Estimated by a model fitted to DFT

Cmcm BaZnOS(010) on Fddd SrN6(011) was studied in surrogate r²SCAN+rVV10, where its work of separation equals 0.8 J/m².
InGaAs2(100) [zincblende (110)] covered by Ti3InN(100) was studied in surrogate r²SCAN+rVV10 (remark: this method failed a lab check: work of separation), where its work of separation equals 2.09 J/m².
Within surrogate r²SCAN+rVV10, Fddd InOF(101) on F-43m NbFeSb(110) is found to have a work of separation of 1.83 J/m².
Mg2Ge(110) covered by Dy(10-11) was studied in surrogate r²SCAN+rVV10 (remark: this method failed a lab check: work of separation), where its work of separation equals 1.81 J/m².
TiSe(10-10) covered by LuIr2(100) was studied in surrogate r²SCAN+rVV10, where its work of separation equals 2.81 J/m².
Within surrogate r²SCAN+rVV10, V5Si3(101) covered by NbSe2(0001) is found to have a work of separation of 2.2 J/m².
Within surrogate r²SCAN+rVV10, SnO2(101) covered by NbB(010) (remark: this method failed a lab check: work of separation) is found to have a work of separation of 4.19 J/m².
Within surrogate r²SCAN+rVV10, O-terminated PdCoO2(0001) (delafossite type) with a Sn(100) overlayer (remark: this method has passed no lab check, and failed one on pairs that react) is found to have a work of separation of 2.57 J/m².
V(111) covered by TiC(100) was studied in surrogate r²SCAN+rVV10, where its work of separation equals 3.79 J/m².
Within surrogate r²SCAN+rVV10, YPtSb(100) covered by CdTe(100) is found to have a work of separation of 1.19 J/m².
P63/mmc YSF(10-10) on Fm-3m CaSe(100) was studied in surrogate r²SCAN+rVV10, where its work of separation equals 0.37 J/m².
Within surrogate r²SCAN+rVV10, F-43m AlAs(100) on F-43m InP(100) is found to have a work of separation of 2.28 J/m².
BaGeO3(001) covered by TaC(100) was studied in surrogate r²SCAN+rVV10 (remark: this method failed a lab check: work of separation), where its work of separation equals 0.82 J/m².
Within surrogate r²SCAN+rVV10, Zr9S2(001) covered by MoP2(010) is found to have a work of separation of 3.92 J/m².
Within surrogate r²SCAN+rVV10, Co2MnGe(111) covered by Pt(111) is found to have a work of separation of 4.6 J/m².
Fm-3m Cu(111) on P213 CoSi(100) was studied in surrogate r²SCAN+rVV10, where its work of separation equals 3.32 J/m².
Within surrogate r²SCAN+rVV10, TiTc(100) covered by Sc3InN(100) is found to have a work of separation of 5.01 J/m².
Within surrogate r²SCAN+rVV10, GeO2(101) (rutile structure) with a Pd(001) overlayer (remark: this method failed a lab check: a work of adhesion's change between two substrates) is found to have a work of separation of 1.56 J/m².
SrF2(110) (fluorite type) with a Sb(0001) overlayer was studied in surrogate r²SCAN+rVV10 (remark: this method failed a lab check: a work of adhesion's change between two substrates), where its work of separation equals 0.22 J/m².
AuSn4(001) covered by InBi(001) was studied in surrogate r²SCAN+rVV10, where its work of separation equals 0.58 J/m².
Within surrogate r²SCAN+rVV10, Rb2O(110) covered by AlAs(110) is found to have a work of separation of 1.12 J/m².
Within surrogate r²SCAN+rVV10, Fd-3m LuRh2(110) on Ia-3 Y2O3(110) (remark: this method failed a lab check: work of separation) is found to have a work of separation of 1.78 J/m².
Within surrogate r²SCAN+rVV10, P-6m2 WN(10-10) on F-43m CdSe(100) (remark: this method failed a lab check: work of separation) is found to have a work of separation of 0.43 J/m².
Within surrogate r²SCAN+rVV10, CoPt(100) covered by Co2FeAl(110) is found to have a work of separation of 4.05 J/m².